At the ML-r2SCAN level, ReInO₃ in No. 2 shows an estimated E_gap of 0.09 eV.
At the ML-r2SCAN level, a neutral Sc vacancy in Sc5Ge3 in P63/mcm (Sc-rich) shows a formation energy E_f of 2.42 eV.
At the ML-DD-RSH-CAM level, the point defect F_Se in ThSeS in No. 62 (remark: further charges may be stable) shows a donor level (0/1+) above Ev of 1.30 eV.
According to ML-r2SCAN+rVV10, cubic LiBr(100) on a tetragonal AgTcO₄(001) substrate (remark: this method failed a lab check) has a work of separation of 0.59 J m-2.
At the ML-r2SCAN on a learned potential's paths level, Hg vacancy (V_Hg) diffusion in HgGeO₃ in No. 74 (ion charge: 2, path: the easiest) shows an activation barrier for hopping of 1.39 eV.
At the ML-HSE06 with spin–orbit coupling level, the Ga₀.₅₆₂₅In₀.₄₃₇₅As–Ge₀.₈₇₅Si₀.₁₂₅ heterointerface on GaAs(110) (remark: this method failed a lab check) shows a valence band offset of In₀.₄₃₇₅Ga₀.₅₆₂₅As with respect to Si₀.₁₂₅Ge₀.₈₇₅ of -0.28 eV.
According to ML-r2SCAN+rVV10, Ba5P5I3 in C2/m (remark: without LO-TO splitting) has a highest Γ-point phonon frequency of 516 cm-1.
According to ML-r2SCAN on a learned potential's paths, Fe vacancy (V_Fe) diffusion in CuNi₂Fe in No. 123 (path: the easiest) has an activation barrier for hopping of 1.12 eV.
According to ML-r2SCAN+rVV10 with HSE06 band edges, R3m BaTiO3(11-20) on I4/mmm Sr2TiO4(001) has a valence band offset of BaTiO₃ with respect to Sr₂TiO₄ of -1.16 eV.
According to an ML model of a dielectric-dependent hybrid with spin–orbit coupling, PbZrO3/NaTaO3 on KTaO3(001) (remark: this method failed a lab check) has a valence band offset of PbZrO₃ with respect to NaTaO₃ of 0.92 eV.
According to ML-r2SCAN, CdBeSe2 in Pna21 (remark: without LO-TO splitting) has a highest Γ-point phonon frequency of 503 cm-1.
At the ML-revTPSS level, CuPt₂Ta in No. 59 shows a ΔHf of -0.57 eV per atom.
According to ML-r2SCAN+rVV10 with HSE06 band edges, cubic BN(110) on monoclinic As₂Te₃(001) has a valence band offset of BN with respect to As₂Te₃ of -2.77 eV.
At the ML-HSE06 level, Tl3InS3 in P-3c1 shows an optical permittivity ε_opt of 8.9.
At the ML-HSE06 with spin–orbit coupling level, In0.3125Ga0.6875P/In0.25Ga0.75As0.4375P0.5625 on Al0.3125Ga0.6875As(001) (remark: this method failed a lab check) shows a conduction band offset of In₀.₂₅Ga₀.₇₅As₀.₄₃₇₅P₀.₅₆₂₅ with respect to In₀.₃₁₂₅Ga₀.₆₈₇₅P of -0.18 eV.
At the ML-r2SCAN+rVV10 level, P6422 TaSi2(0001) on P4/mbm Nb3Si2(100) (remark: this method failed a lab check) shows a work of separation of 4.12 J m-2.
According to ML-r2SCAN+rVV10, C₆H₅ClO in No. 19 has a hole effective mass mp* of 6.9 m₀.
According to ML-r2SCAN+rVV10, amorphous Co37Hf36La27 oxide (remark: a learned potential made the glass) has an E-modulus of 104 GPa.
At the ML-r2SCAN+rVV10 level, Al₅Li₃Na₂O₁₀ in No. 33 shows a mean κ_lat at room temperature with no phonon–isotope scattering (r2SCAN phonon BTE) of 4.2 W m⁻¹ K⁻¹.
According to ML-RPBE, the (101̄2) Nb₄P₃N surface in No. 162 has an O adsorption energy (RPBE) of -1.24 eV.
According to ML-r2SCAN+D3, amorphous Ge50Se31Te19 (remark: a learned potential made the glass) has an estimated band gap excluding tail states of 1.23 eV.
At the ML-r2SCAN level, Ca2Ni4GeSi3 in P-4m2 shows a bare plasma frequency ωpl of 4.96 eV.
At the ML-r2SCAN+rVV10 level, amorphous (ZrO₂)₀.₄₂₂(Ta₂O₅)₀.₁₉₇(Sc₂O₃)₀.₁₆₃(MgO)₀.₂₁₈ (remark: a learned potential made the glass) shows a formation energy E_f of -3.41 eV per atom.
According to ML-HSE06, amorphous Ho58Si37Sr5 oxynitride with 17% N (remark: a learned potential made the glass) has an estimated Eg including tail states of 4.37 eV.